ML-r2SCAN+rVV10 gives CdGeAs2 (I-42d) a mean linear thermal expansion at 300 K of 6.0 ppm/K. ML-r²SCAN predicts that Mg<sub>4</sub>PoSe<sub>3</sub> (No. 164) has a mean linear thermal expansion at 300 K of 17.1 ppm/K. ML-r2SCAN, quasi-harmonic to first order gives Ca<sub>3</sub>Cr<sub>3</sub>Al<sub>2</sub> (No. 230) a mean linear thermal expansion at 300 K by r2SCAN of 15.7 10⁻⁶/K. ML-r²SCAN predicts that Ag<sub>8</sub>Sn<sub>8</sub>Bi<sub>8</sub>Te<sub>3</sub>Se<sub>21</sub> (No. 157) has a mean linear thermal expansion at 300 K of 13.8 ppm/K. ML-r2SCAN, quasi-harmonic to first order predicts that V<sub>3</sub>CdCu<sub>2</sub>Au<sub>2</sub>O<sub>13</sub> (No. 3) has a mean linear thermal expansion at 300 K by r2SCAN of 7.2 10⁻⁶/K. ML-r2SCAN, quasi-harmonic to first order predicts that HfC (No. 194) has a mean linear thermal expansion at 300 K by r2SCAN of 5.1 10⁻⁶/K. ML-r²SCAN gives HfGeO4 (I41/a) a mean linear thermal expansion at 300 K of 4.7 ppm/K. ML-r2SCAN+rVV10, quasi-harmonic to first order gives CuSiAsTe (No. 29) a mean linear thermal expansion at 300 K by r2SCAN of 8.4 10⁻⁶/K. ML-r2SCAN, quasi-harmonic to first order gives La<sub>6</sub>Y<sub>2</sub>Ga<sub>6</sub>Ge<sub>11</sub>Pd<sub>2</sub> (No. 5) a mean linear thermal expansion at 300 K by r2SCAN of 13.2 10⁻⁶/K. ML-r²SCAN predicts that TiPt<sub>3</sub> (No. 221) has a mean linear thermal expansion at 300 K of 9.3 ppm/K. ML-r2SCAN, quasi-harmonic to first order gives S<sub>5</sub>Pd<sub>4</sub>Ni<sub>4</sub> (No. 87) a mean linear thermal expansion at 300 K by r2SCAN of 11.0 10⁻⁶/K. ML-r2SCAN, quasi-harmonic to first order gives Ba4Al25O40 (P2/m) a mean linear thermal expansion at 300 K by r2SCAN of 6.4 10⁻⁶/K. ML-r2SCAN, quasi-harmonic to first order predicts that TiTaRh (No. 63) has a mean linear thermal expansion at 300 K by r2SCAN of 7.3 10⁻⁶/K. ML-r2SCAN, quasi-harmonic to first order gives Y<sub>2</sub>TiIr<sub>2</sub> (No. 15) a mean linear thermal expansion at 300 K by r2SCAN of 8.6 10⁻⁶/K. ML-r²SCAN gives Sr9Y3Al8 (Pm) a mean linear thermal expansion at 300 K of 15.0 ppm/K. ML-r2SCAN, quasi-harmonic to first order gives Y5Ta4C2N6 (P3m1) a mean linear thermal expansion at 300 K by r2SCAN of 6.2 10⁻⁶/K. ML-r2SCAN, quasi-harmonic to first order gives YTiNi8B2 (I4mm) a mean linear thermal expansion at 300 K by r2SCAN of 10.1 10⁻⁶/K. ML-r2SCAN+rVV10, quasi-harmonic to first order predicts that CaLa<sub>2</sub>YScV<sub>2</sub>P<sub>6</sub> (No. 12) has a mean linear thermal expansion at 300 K by r2SCAN of 9.3 10⁻⁶/K. ML-r²SCAN predicts that AgBiGe<sub>2</sub>O<sub>6</sub> (No. 148) has a mean linear thermal expansion at 300 K of 7.1 ppm/K. ML-r²SCAN gives BeB<sub>4</sub>S<sub>7</sub> (No. 5) a mean linear thermal expansion at 300 K of 6.4 ppm/K. ML-r2SCAN+rVV10, quasi-harmonic to first order gives Ge<sub>3</sub>As<sub>2</sub>Sb (No. 12) a mean linear thermal expansion at 300 K by r2SCAN of 7.8 10⁻⁶/K. ML-r2SCAN, quasi-harmonic to first order gives Ti12Al3GaN4 (P-42c) a mean linear thermal expansion at 300 K by r2SCAN of 6.8 10⁻⁶/K. ML-r²SCAN predicts that LaTa<sub>2</sub>NbN<sub>6</sub> (No. 14) has a mean linear thermal expansion at 300 K of 8.2 ppm/K. ML-r2SCAN, quasi-harmonic to first order predicts that Nd<sub>2</sub>CdGe<sub>2</sub> (No. 127) has a mean linear thermal expansion at 300 K by r2SCAN of 13.2 10⁻⁶/K.